Properties predicted by machine learning (not simulated directly):

compound, symmetry, functional, result
RhSrCa3O6, R-3c, ML-HSE06 hybrid DFT, optical reflectivity at photon energies below E_g 0.135
ZnCa3, P4/mmm, ML-r2SCAN meta-GGA, "resistivity × MFP, worst axis 14.5 ×10⁻¹⁶ Ω m²"
LuU2Ge2, P4/mbm, ML-r2SCAN meta-GGA, formation energy with SOC -0.50 eV/atom
IrFe3Mn8, C2/m, ML-r2SCAN meta-GGA, interband ε_2 at 1.25 eV 38.0
ScHfSb4, Amm2, ML-r2SCAN meta-GGA, S-wave velocity V_S 2.31 km s⁻¹
In12Ge4Bi3Te, P-3m1, ML-r2SCAN meta-GGA, ⟨ε_2^inter⟩ (800–2500 nm) 62.2
PdIBr4, P-1, ML-r2SCAN+rVV10, phonon free energy at 600 K -240 meV per atom
C6H9O9P3, P-1, ML-HSE06 hybrid DFT, estimated band gap including spin-orbit coupling 5.14 eV